Approximate values: calculated results with some random noise added.

If approximate HSE06 is used for a defect pair of a nitrogen-on-oxygen substitution and a zirconium-on-aluminum substitution in alpha-aluminum(III) oxide (R-3c), the resulting binding energy of the complex for N_O^- + Zr_Al^- → (N_O–Zr_Al)^2- (isolated defects minus complex) is -0.46 eV.
Checked the approximate HSE06 binding energy of the complex for Fermi energy at the valence band edge (isolated defects minus complex) for a defect pair of an oxygen-on-arsenic substitution and a gallium vacancy in zinc-blende gallium monoarsenide (remark: v_Ga can rearrange into a lower defect) and got about 1.31 eV.
For a defect pair of an arsenic-on-silicon substitution and a fluorine interstitial defect in zinc-blende Si0.5Ge0.5 (compositionally ordered alloy) (remark: As_Si–F_i(+2) can rearrange into a lower defect; F_i(+1) can rearrange into a lower defect; F_i can rearrange into a lower defect), we find the approximate r²SCAN binding energy of the complex for As_Si^+ + F_i^+ → (As_Si–F_i)^2+ (isolated defects minus complex) to be 0.09 eV.
If approximate HSE06 is used for a defect pair of a sulfur-on-nitrogen substitution and a nitrogen vacancy in wurtzite gallium mononitride (P6_3mc), the resulting binding energy of the complex for S_N^+ + V_N^0 → (S_N–V_N)^+ (isolated defects minus complex) is 1.0 eV.
Density functional theory with approximate HSE06 puts the binding energy of the complex for Fermi energy at the conduction band edge (isolated defects minus complex) for a defect pair of a titanium-on-molybdenum substitution and a molybdenum vacancy in 2H-moly disulfide (remark: Ti_Mo–v_Mo(-3) may not be converged; v_Mo(-3) may not be converged) at -0.8 eV.
We consider Cl on Te's site next to P on Te's site in zinc-blende CdTe (F-43m) (remark: the host may rearrange around Cl_Te–P_Te(+2); the host may rearrange around P_Te(+1)), for which the approximate HSE06 binding energy of the complex for Cl_Te^+ + P_Te^+ → (Cl_Te–P_Te)^2+ (isolated defects minus complex) is -0.16 eV.
For a defect pair of a magnesium-on-zinc substitution and a tin-on-gallium substitution in indium gallium zinc oxide (P2/m, compositionally ordered alloy), the binding energy of the complex for Mg_Zn^0 + Sn_Ga^+ → (Mg_Zn–Sn_Ga)^+ (isolated defects minus complex) expected from approximate PBE0 is 0.29 eV.
Method: approximate PBE0; property: binding energy of the complex for Ca_Al^+ + Si_Al^+ → (Ca_Al–Si_Al)^2+ (isolated defects minus complex); structure: Ca on Al's site next to Si on Al's site in alpha-Al2O3 (R-3c); value: about -0.09 eV.
